At the ML-r²SCAN+rVV10 level, LiTi3Se6 (P-3m1) shows a modulus of elasticity in shear of 28.5 GPa.
According to ML-r²SCAN+rVV10 with HSE06 band edges, I4/mmm Pr2O2Te(103) grown on F-43m InSb(110) (remark: 4f levels left out) has a valence-band offset (Pr2O2Te minus InSb) of -0.86 eV.
At the ML model of a dielectric-dependent hybrid + SOC level, β-Al0.75Ga1.25O3/β-Al1.25In0.25Ga0.5O3 on β-In0.25Ga1.75O3(−201) (remark: this method failed a lab check) shows a valence-band offset (β-Al0.75Ga1.25O3 minus β-Al1.25In0.25Ga0.5O3) of 0.07 eV.
At the ML-HSE06 level, BiP3PtS3O6 (P4mm, no. 99) shows an estimated E_gap of 2.47 eV.
At the ML-r²SCAN+rVV10 with HSE06 band edges level, an Y(0001) coating on Bi2O3(−101) shows an n-type SBH of 1.08 eV.
According to ML-r²SCAN+rVV10 with HSE06 band edges, Fm-3m Pb(100) on a Pmc21 ScGaN2(010) [wurtzite (10-10)] substrate (remark: this method failed a lab check) has an n-type SBH of 1.66 eV.
According to ML-r²SCAN+rVV10, a P63mc BeO(0001)A/I4/mmm Ca4P2O(001) stack (remark: this method failed a lab check) has a work per unit area to separate the interface into two free surfaces of 1.54 J m⁻².
According to ML-r²SCAN, K3Na2Ti2F13 (Aea2, no. 41) has an estimated E_gap of 5.05 eV.
According to ML-GGA-PBEsol, the (112) facet of Ca3MoN3 (Cmcm, no. 63) has a work function φ of 2.69 eV.
According to ML-r²SCAN, an isolated Cu solute atom in rhenium (Re) (P63/mmc, no. 194) has an enthalpy of solution from the pure element of 0.74 eV.
According to ML-r²SCAN, Hf5MoRu4 (P4/mmm) has a modulus of elasticity in shear of 98 GPa.
At the ML-r²SCAN+U+rVV10 level, AlCrGeO6 (P42nm) shows a formation enthalpy of -2.19 eV atom⁻¹.
According to ML-r²SCAN with HSE06 band edges, the interface between ZrRu2 and ZnSe(110) (remark: this method failed a lab check) has an n-type SBH of 0.63 eV.
According to ML-r²SCAN with HSE06 band edges, N on the O site in lanthanum disilicate (La2Si2O7) (C2/m, no. 12) (under the most favorable growth conditions for the defect) (remark: further charges may be stable) has a formation energy with the Fermi level at midgap of 1.54 eV.
According to ML-r²SCAN, Ni2Pd9Ru (P4/mmm, no. 123) has a plasma energy of 4.55 eV.
At the ML-r²SCAN with HSE06 band edges level, N on O's site in Li2Pb(SO4)2 (R-3m) (remark: further charges may be stable) shows a (0/−) acceptor level above the valence band of 2.00 eV.
According to ML-HSE06 + SOC, the junction between Al0.375Ga0.625As0.8125Sb0.1875 and Ga0.125In0.875P (substrate: InP(001)) (remark: this method failed a lab check) has a conduction-band offset (In0.875Ga0.125P minus Al0.375Ga0.625As0.8125Sb0.1875) of -0.28 eV.
According to ML-r²SCAN, Cs8ZrMo6O24 (C2/m, no. 12) has an ε_inf of 2.83.
According to ML-r²SCAN, without spin-orbit coupling, over all directions, Na2Ra3Mo4O16 (Cmm2, no. 35) has an electron band mass of 7.0 m_0.
At the ML model of a dielectric-dependent hybrid + SOC level, the junction between PbTiO3 and SrTi0.75Zr0.25O3 (substrate: BaTiO3(001)) (remark: this method failed a lab check) shows a conduction-band offset (SrZr0.25Ti0.75O3 minus PbTiO3) of 0.16 eV.
According to ML-r²SCAN+rVV10 with HSE06 band edges, P4/ncc Sr3SiO5(100) on P4mm BaTiO3(110) has a valence-band offset (Sr3SiO5 minus BaTiO3) of 0.72 eV.
According to ML-r²SCAN+rVV10, Ta2O5-SiO2-PbO-HfO2 glass (molar ratio 37.9:29:20.7:12.4) (remark: a learned potential made the glass) has a formation energy relative to the pure elements of -2.92 eV atom⁻¹.
According to ML-r²SCAN+rVV10, ML PdSe2 contacted by NiAl(110) has a work of adhesion W_adh for rigid separation of 2.63 J m⁻².
At the ML-r²SCAN level, a neutral vacancy on the S sublattice in AgCuCdSnS4 (I-4, no. 82) (μ_S at the S-rich limit) shows a defect formation enthalpy ΔHf of 1.77 eV.
At the ML-r²SCAN+rVV10 with HSE06 band edges level, Pnnm Bi2O2S(011) on Imma MgB7(011) shows a valence-band offset (Bi2O2S minus MgB7) of -0.91 eV.
At the ML-r²SCAN+rVV10 level, the (210) facet of HgCa3Te4 (P-43m, no. 215) (from the bulk band edges) shows an ionization potential (IP) of 5.61 eV.
At the ML-r²SCAN level, Rb2Am3O6 (C2/m, no. 12) shows a formation enthalpy of -2.71 eV atom⁻¹.
According to ML-r²SCAN+rVV10, Rh(001) on Mo2N(001) (anti-anatase structure) (remark: this method failed a lab check) has a reversible work per unit area to separate the interface into two free surfaces of 4.41 J m⁻².
According to ML-r²SCAN+rVV10 with HSE06 band edges, R-3m RbDyO2(10-14) grown on Pnma CaTiO3(010) (remark: 4f levels left out) has a valence-band offset (RbDyO2 minus CaTiO3) of -0.25 eV.
At the ML-r²SCAN level, ScTi5Zn6 (C2/m, no. 12) shows a plasma energy of 2.20 eV.
According to ML-DD-RSH-CAM, Br on S's site in AgPS (Pnma) (remark: further charges may be stable) has a (0/−) acceptor level above the valence band of 0.65 eV.
According to ML-HSE06, AgAs(SO4)2 (C2221, no. 20) has an estimated E_gap of 4.78 eV.